Predictions of a model fitted to DFT for known or invented materials:

| compound | symmetry | method | hole mass [m_e] |
|---|---|---|---|
| In7Cl9 | Pa-3 | ML-r2SCAN+rVV10 | 1.67 |
| rhombohedral NaAg2InF6 | R3 | ML-r2SCAN+rVV10 | 16.3 |
| orthorhombic RbAsSeS5 | Pmn2_1 | ML-r2SCAN+rVV10 | 2.93 |
| MnZr(SO4)3 | R3c | ML-r²SCAN | 20.9 |
| tetragonal Ho2CuO4 | I4/mmm | ML-r²SCAN | 0.57 |
| orthorhombic Na2SnP2 | Ibam | ML-r2SCAN+rVV10 | 0.96 |
| monoclinic YBiFe6(AlO3)8 | P2 | ML-r2SCAN+U | 4.3 |
| trigonal Mg3MnSn2O9 | P-3m1 | ML-r2SCAN+U | 3.00 |